Machine-learning estimates, not calculations

IGZO [P2/m], complex formed by substitutional Si on the Ga site and substitutional Sr on the Ga site, ordered alloy; ML-HSE06; binding energy (positive if they attract) (between neutral defects): 2.88 eV
4H-silicon carbide [P63mc], complex formed by substitutional Ga on the C site and substitutional Nb on the C site; ML-HSE06; binding energy (positive if they attract) (Ga_C(+1) + Nb_C(+1) → Ga_C–Nb_C(+2)): 0.61 eV